Estimated by a model fitted to DFT

## monoclinic HgCdO2(11-1) covered by rhombohedral Bi(0001)
ML-predicted r²SCAN+rVV10 results
remark: this method failed a lab check: work of separation
work of separation (WoS): 0.57 J/m²